Estimated by a model fitted to DFT

orthorhombic Cu3Al(001) on trigonal Cs2PtC2(10-10) by ML-estimated r²SCAN+rVV10 (remark: this method failed a lab check: work of separation) => ideal work of separation (W_sep) 0.64 J/m^2
Pm-3m TiIr3(110) on P42/mnm Ti2N(210) by ML-estimated r²SCAN+rVV10 => ideal work of separation (W_sep) 4.96 J/m^2
Ru(0001)/CaWO4(112) stack by ML-estimated r²SCAN+rVV10 (remark: this method failed a lab check: a work of adhesion's change between two substrates) => separation work 0.94 J/m^2
monoclinic MoO2(010) on tetragonal LaCuOS(001) by ML-estimated r²SCAN+rVV10 (remark: this method failed a lab check: work of separation) => ideal work of separation (W_sep) 0.87 J/m^2
Im-3m Ta(100) on Pm-3m ScPt3(100) by ML-estimated r²SCAN+rVV10 => ideal work of separation (W_sep) 5.18 J/m^2
NiAl(110) on Mg-ended MgB2(0001) (aluminium diboride structure) by ML-estimated r²SCAN+rVV10 (remark: this method has passed no lab check, and failed one on pairs that react) => separation work 2.56 J/m^2
I4/mmm TiAl3(112) on Pm-3n Nb3Sn(110) by ML-estimated r²SCAN+rVV10 => ideal work of separation (W_sep) 4.06 J/m^2
orthorhombic SrHfO3(010) on cubic ZnAl2O4(100) by ML-estimated r²SCAN+rVV10 => ideal work of separation (W_sep) 2.49 J/m^2
orthorhombic Cu3Al(100) on monoclinic MgWO4(010) by ML-estimated r²SCAN+rVV10 (remark: this method failed a lab check: work of separation) => ideal work of separation (W_sep) 0.88 J/m^2
orthorhombic YGe(001) on monoclinic Ta6S(100) by ML-estimated r²SCAN+rVV10 => ideal work of separation (W_sep) 2.26 J/m^2
P63/mmc Pt2Si3(0001) on P4/mcc TaTe4(100) by ML-estimated r²SCAN+rVV10 => ideal work of separation (W_sep) 1.02 J/m^2
orthorhombic CaSnO3(010) on cubic KNiF3(100) by ML-estimated r²SCAN+rVV10 => ideal work of separation (W_sep) 2.15 J/m^2
cubic ScRh3(100) on TiSi2(010) (Cmcm) by ML-estimated r²SCAN+rVV10 => ideal work of separation (W_sep) 5.3 J/m^2
cubic Ag(110) on orthorhombic CaAg(010) by ML-estimated r²SCAN+rVV10 => ideal work of separation (W_sep) 1.94 J/m^2
cubic GaSb(100) on cubic BaSnO3(110) by ML-estimated r²SCAN+rVV10 => ideal work of separation (W_sep) 1.17 J/m^2
cubic InTe(111) on hexagonal YCu5(0001) by ML-estimated r²SCAN+rVV10 => ideal work of separation (W_sep) 1.82 J/m^2
cubic Sc3InN(110) on cubic ThGe(100) by ML-estimated r²SCAN+rVV10 => ideal work of separation (W_sep) 1.7 J/m^2
cubic BaS(100) on orthorhombic GeSe(100) by ML-estimated r²SCAN+rVV10 => ideal work of separation (W_sep) 0.49 J/m^2
orthorhombic Ta5B6(010) on tetragonal SnO2(110) by ML-estimated r²SCAN+rVV10 (remark: this method failed a lab check: work of separation) => ideal work of separation (W_sep) 2.75 J/m^2
Mo(110)/C54-type TiSi2(111) stack by ML-estimated r²SCAN+rVV10 (remark: this method has passed no lab check, and failed one on pairs that react) => separation work 3.84 J/m^2
hexagonal AgCoO2(0001) on cubic C(100) by ML-estimated r²SCAN+rVV10 => ideal work of separation (W_sep) 2.33 J/m^2
tetragonal MnPt(110) on monoclinic LaNbO4(010) by ML-estimated r²SCAN+rVV10 (remark: this method failed a lab check: work of separation) => ideal work of separation (W_sep) 1.27 J/m^2
C2221 BaNb2O6(010) on Cc Cu2SiSe3(010) by ML-estimated r²SCAN+rVV10 => ideal work of separation (W_sep) 1.15 J/m^2
hexagonal MoC(10-10) on orthorhombic SrRuO3(010) by ML-estimated r²SCAN+rVV10 => ideal work of separation (W_sep) 2.83 J/m^2
cubic Co2MnGa(110) on tetragonal CuInS2(110) by ML-estimated r²SCAN+rVV10 (remark: this method failed a lab check: work of separation) => ideal work of separation (W_sep) 1.77 J/m^2
trigonal PbSb2O6(11-20) on hexagonal BaNiO3(10-10) by ML-estimated r²SCAN+rVV10 => ideal work of separation (W_sep) 0.66 J/m^2
tetragonal V3B2(201) on tetragonal Pt2Si(101) by ML-estimated r²SCAN+rVV10 => ideal work of separation (W_sep) 3.57 J/m^2
cubic ScNiSb(100) on tetragonal PbClF(001) by ML-estimated r²SCAN+rVV10 => ideal work of separation (W_sep) 1.12 J/m^2
cubic TbTe(100) on cubic Co2MnSn(100) by ML-estimated r²SCAN+rVV10 => ideal work of separation (W_sep) 2.58 J/m^2
cubic Li2AgSb(110) on tetragonal SnO2(100) by ML-estimated r²SCAN+rVV10 => ideal work of separation (W_sep) 1.47 J/m^2
Sr(001)/BaF2(110) stack by ML-estimated r²SCAN+rVV10 (remark: this method failed a lab check: a work of adhesion's change between two substrates) => separation work 0.65 J/m^2
tetragonal Gd2BiO2(101) on cubic HoTl(110) by ML-estimated r²SCAN+rVV10 => ideal work of separation (W_sep) 1.63 J/m^2